{"compound": "Ti2Sr3CaGe2O12(101)", "space_group": "#123", "method": "ML-DFT-r2SCAN", "ionization potential [eV]": 5.58}
{"compound": "Hf7Cu4S16(01-15)", "space_group": "#166", "method": "ML-DFT-r2SCAN", "ionization potential [eV]": 5.46}
{"compound": "Zn2CdIn6S12", "space_group": "C2", "system": "(30-1) surface", "method": "ML-r²SCAN+rVV10", "ionization potential [eV]": 6.28}
{"compound": "TiZr2N4", "space_group": "Cmcm", "system": "(110) surface", "method": "ML-r²SCAN+rVV10", "ionization potential [eV]": 5.31}